Compound & Symmetry & System & Functional & Result \\
\hline
GdMgO4 & C2/c & (010) surface & ML-r²SCAN & meta-GGA (r2SCAN) adsorption energy for *F 0.4 eV \\
Hf4CN3 & Pm-3m & C and N on each other's sites, charge: 0 & ML-r²SCAN & ΔE for site exchange of a nearby atom pair -0.1 eV \\